ML estimates for known or invented materials (not calculations)

[ML-DFT (r2SCAN)] CsSr₂IO₆(213̄1) surface [#146]: surface energy = 0.66 J m-2
[an ML model of the study of adsorption in HSE06+D4 (starting from r2SCAN+rVV10's structures)] V₂Sc₂SnSiC(0001) surface [#166]: E_ads of CO (HSE06+D4) = -2.55 eV
[ML-DFT (r2SCAN)] Sc₂ZrRh₄P₃ [#123]: free-carrier plasma frequency = 3.06 eV
[ML-hybrid DFT (HSE06)] amorphous Ge–Mg–O–N (21.6 at.% Ge, 19.9 at.% Mg, 49.1 at.% O and 9.4 at.% N) (remark: a learned potential made the glass): estimated bandgap energy with band tails included = 3.82 eV
[ML-HSE06 with spin–orbit coupling] InₓAl₁₋ₓP (x = 0.25)/GaP₁₋ₓSbₓ (x = 0.3125) heterojunction on a (110) GaAs substrate (remark: this method failed a lab check): barrier height for electrons going from In₀.₂₅Al₀.₇₅P to GaP₀.₆₈₇₅Sb₀.₃₁₂₅ = 0.30 eV
[ML-r2SCAN+U and HSE06] CoTmInF₆ [#149]: static dielectric constant = 12.6
[ML-DFT (r2SCAN)] silicon [#141], Pt at infinite dilution: enthalpy of solution from the pure element = -0.87 eV
[ML-r2SCAN+rVV10 with HSE06 band edges] monolayer MoSe2 on W(111) (remark: this method failed a lab check): Schottky barrier to the conduction band = 0.75 eV
[ML-DFT (r2SCAN)] amorphous Hf–Zr–Al–O–N (22.6 at.% Hf, 12.9 at.% Zr, 4.8 at.% Al, 22.7 at.% O and 37 at.% N) (remark: a learned potential made the glass): εs = 25.7
[ML-HSE06 with spin–orbit coupling] Zn₀.₆₈₇₅Mg₀.₃₁₂₅S₀.₄₃₇₅Se₀.₅₆₂₅/AlAs₁₋ₓPₓ (x = 0.875) heterojunction on a (001) GaAs substrate (remark: this method failed a lab check): barrier height for electrons going from Zn₀.₆₈₇₅Mg₀.₃₁₂₅S₀.₄₃₇₅Se₀.₅₆₂₅ to AlAs₀.₁₂₅P₀.₈₇₅ = -0.34 eV
[ML-r2SCAN+rVV10] monolayer PdS2 on Cu(110): unrelaxed work of adhesion = 1.32 J m-2
[an ML model of a dielectric-dependent hybrid with spin–orbit coupling] LaYO₃/PbHfO₃ heterojunction on a (001) PbZr₀.₇₅Sn₀.₂₅O₃ substrate (remark: this method failed a lab check): barrier height for holes going from LaYO₃ to PbHfO₃ = -0.78 eV